These calculated values have been blurred a little, so none is exact

With approximate hybrid DFT (HSE06), we obtain for the S–vacancy complex (S_C–V_Si) in 4H-silicon carbide (remark: S_C–v_Si can rearrange into a lower defect; v_Si can rearrange into a lower defect) a complex binding energy (positive if bound) for (S_C–V_Si)⁰ formed from S_C⁺² + V_Si⁻² of 4.57 eV.
Calculations on the Mg–Mg complex (Mg_Hf–Mg_Hf) in monoclinic ordered Hf₀.₅Zr₀.₅O₂ in Pc (chemically ordered alloy) with approximate hybrid DFT (HSE06) (remark: Mg_Hf–Mg_Hf(-4) can rearrange into a lower defect; Mg_Hf–Mg_Hf(-4) may not be converged) yield a complex binding energy (positive if bound) for Fermi energy at mid-gap of -0.98 eV.